Rough figures, taken from calculations and perturbed at random.

Within approximate HSE06 hybrid DFT, the metastable (0/−) charge transition level above the VBM for Sr on Hf's site next to Sr on Hf's site in HfZrO4 (Pc, an ordered alloy) (remark: the host may rearrange around Sr_Hf–Sr_Hf(0)) comes to 2.13 eV.
In approximate r2SCAN meta-GGA, the metastable (+/0) charge transition level above the VBM associated with the Fᵢ-Fᵢ associate in 4H-SiC is -0.8 eV.
The approximate r2SCAN meta-GGA result for the metastable (+/0) charge transition level above the VBM of the Ge_{Al}-O_{N} associate in w-AlN is about 2.5 eV.
When the F_{O}-N_{O} associate in rutile SnO₂ is treated with approximate HSE06 hybrid DFT, the metastable (4+/3+) charge transition level above the VBM is 0.5 eV.
Q: What is the approximate r2SCAN meta-GGA metastable (3−/4−) charge transition level above the VBM for the Oᵢ-Oᵢ associate in ferroelectric orthorhombic HfO₂ (remark: O_i–O_i(-4) may not be converged)? A: 1.4 eV.
